Estimated by a model fitted to DFT

{"compound": "alpha-Al2O3", "space_group": "R-3c", "system": "Sr on Al's site next to a vacancy of Al", "method": "ML-predicted HSE", "binding energy for (Sr_Al–V_Al)^{2-} formed from Sr_Al^{1-} + V_Al^{1-} (positive = bound) [eV]": 1.49}
{"compound": "4H-SiC", "system": "B_Si-F_i complex", "method": "ML-HSE", "binding energy for (B_Si–F_i)^{0} formed from B_Si^{1-} + F_i^{1+} (positive = bound) [eV]": 1.92}
{"compound": "m-HfO2", "system": "Se_O-Cu_i complex", "method": "ML-HSE", "binding energy for (Se_O–Cu_i)^{8+} formed from Se_O^{6+} + Cu_i^{2+} (positive = bound) [eV]": -2.21}
{"compound": "α-quartz SiO2", "system": "Cd_Si-S_O complex", "method": "ML-HSE", "remark": "shallow levels aren't counted", "transition level ε(2+/3+) measured from the VBM [eV]": 0.63}
{"compound": "baddeleyite (ZrO2)", "system": "C_O-Zn_Zr complex", "method": "ML-predicted HSE", "remark": "shallow levels aren't counted", "transition level ε(2+/4+) measured down from the CBM [eV]": 2.67}